Neural-network predictions

Task: estimate the ML-r2SCAN with hybrid band edges result for a-Hf2B2O7 deposited on 4H-SiC (remark: a learned potential made the glass; this method failed a lab check).
Answer: conduction band offset Ec(Hf2B2O7) − Ec(4H-SiC) 1.58 eV

Q: What does ML-r2SCAN with hybrid band edges give for a-Sn0.8B0.2O1.38N0.35 deposited on Si (remark: a learned potential made the glass; this method failed a lab check)?
A: The conduction band offset Ec(Sn0.8B0.2O1.38N0.35) − Ec(Si) is -0.36 eV.

Task: estimate the ML-r2SCAN with hybrid band edges result for a-Ti0.6Zr0.4S2 deposited on GaN (remark: a learned potential made the glass; this method failed a lab check).
Answer: conduction band offset Ec(Ti0.6Zr0.4S2) − Ec(GaN) 0.58 eV

Q: What does ML-r2SCAN with hybrid band edges give for a-In0.6Si0.4O1.7 deposited on 4H-SiC (remark: a learned potential made the glass; this method failed a lab check)?
A: The conduction band offset Ec(In0.6Si0.4O1.7) − Ec(4H-SiC) is -1.14 eV.